All values below are estimates from a machine-learned model of what the named method would give, not calculations or measurements. Some random noise has been added.

Within the ML-r2SCAN approximation, the segregation energy (energy change on moving the dopant from inside the semiconductor to its most stable interface site) for Bi on the Si sublattice at the junction of amorphous Ti0.8Si0.2O2 and SiGe(001) (remark: an idealized interface; a learned potential made the glass) takes the value -0.4 eV.
At the ML-r2SCAN level, the best-site segregation energy for Bi on the Si sublattice at the interface of YGe on SiGe(001) (remark: an idealized interface) is about -1.06 eV.
Density functional theory with ML-r2SCAN puts the interfacial segregation energy (energy at the preferred interface site, taking the semiconductor interior as zero) for an interstitial Li atom at the buried interface of Tm (hcp)-covered SiGe(110) (remark: an idealized interface) at about -1.01 eV.
[ML-r2SCAN] The best-site segregation energy (interface minus semiconductor interior) for one Al atom in an interstitial position at the interface between YGe and SiGe(001) (remark: an idealized interface) is about -2.4 eV.
System: the Er5Si3/Ge(111) heterointerface hosting one Mo atom in an interstitial position (remark: an idealized interface); functional: ML-r2SCAN; interface segregation energy (lowest-energy interface site minus semiconductor bulk site): -3.1 eV.
The ML-r2SCAN result for the segregation energy (negative when the best interface site is more stable than a site inside the semiconductor) of the Ni_i defect at the buried interface of NbGe2-covered Si(001) (remark: an idealized interface) is -0.8 eV.
Entry for an interstitial S atom in the interfacial region of Sc5Si3/Ge(001) (remark: an idealized interface): ML-r2SCAN interface segregation energy (lowest-energy interface site minus semiconductor bulk site) = -4.0 eV.
The predicted dopant segregation energy for the H interstitial in the interfacial region of RuO2/Si(110) (remark: an idealized interface), using ML-r2SCAN, is about -0.4 eV.
